Al₂LuO₆Sc (space group Pmn2₁, orthorhombic) / ML-DFT (r2SCAN) / mh*: 2.92 m0